Values estimated by a neural network for real and hypothetical materials (not first-principles results):

| Formula | Symmetry | Case | Method | Remark | Result |
|---|---|---|---|---|---|
| Ca3Co4Sn13 | Pm-3n | - | ML-r²SCAN | - | vibrational free energy (1000 K) -473 meV/atom |
| ThAl2BaO6 | #123 | - | ML-r²SCAN | - | Young's modulus 340 GPa |
| BaSbAsO6 | #149 | at 300 K | ML-r²SCAN | - | median free path (heat carriers) 26.8 nm |
| GaZn2W | #123 | - | ML-r²SCAN | - | net magnetic moment 0.000 μB per atom |
| Cr2V4Sb | #166 | - | ML-r²SCAN | - | largest spin moment within a sphere 2.25 μB |
| Tc2HgLaN8 | #164 | - | ML-r2SCAN+rVV10 | - | density 5.19 g/cm³ |
| OsMg2H6 | #225 | - | ML-r²SCAN | - | elastic constant (C12) 38 GPa |
| Zr18As2Ir2N3O11 | P-31c | - | ML-r²SCAN | - | resistivity times mean free path along worst axis 65 ×10⁻¹⁶ Ω m² |
| Sn2Cs3Br5Cl2 | #139 | - | ML-r2SCAN+rVV10 | - | hole mass (in the ab plane) 0.105 m_e |
| PdY4P | #216 | - | ML-r²SCAN | - | density 5.30 g/cm³ |
| molybdenum sulfide selenide (MoSeS) | #164 | S_Mo, in the growth that favours it most | ML-r2SCAN+rVV10 with HSE06 band edges | further charges may be stable | formation energy with Fermi level at valence band top (charge +1) 3.94 eV |
| Cu2Pd7Mn3 | #69 | - | ML-r²SCAN | - | reflectance (550 nm) 59.5 % |
| ordered BaSe0.5S0.5 | #115 | - | ML-r2SCAN+rVV10 | - | cohesive energy 4.86 eV/atom |
| BSi4Se8 | R-3m | - | ML-r²SCAN | - | volume 23.0 Å³ per atom |
| Ag9In2AlY2La12Sr4 | #115 | - | ML-r2SCAN+rVV10 | - | elastic constant (C13) 32 GPa |
| ReSr2LiN4 | #11 | - | ML-r2SCAN shifted to the HSE06 gap | - | efficiency of an ideal solar cell 0.5 μm thick by direct absorption 2.4 % |